A fitted model's guesses for real and hypothetical materials (not calculations).

ML-r2SCAN predicts that amorphous Hf₀.₇Mg₀.₁₆Si₀.₁₁Al₀.₀₃O₁.₈₂ (remark: a learned potential made the glass) has an ε(0) of 16.